## CdC₂O₄·3H₂O (#2)
ML-r2SCAN and r2SCAN+rVV10 results
electronic permittivity: 2.50

## La₂ScSeI₇ (#160)
ML-r2SCAN results
electronic permittivity by r2SCAN: 4.53

## LiTcP2O7 (P21)
ML-r2SCAN+U and HSE06 results
electronic permittivity: 3.04

## orthorhombic MgB₁₂C₂
ML-HSE06 results
electronic permittivity: 7.06

## MoO3 (P41212)
ML-r2SCAN results
electronic permittivity by r2SCAN: 5.35

## Ca5Ta2O10 (P21/c)
ML-HSE06 results
electronic permittivity: 3.68

## Cu₂SiO₄ (#62)
ML-HSE06 results
electronic permittivity: 3.53

## BaMgPF (#129)
ML-HSE06 results
electronic permittivity: 5.06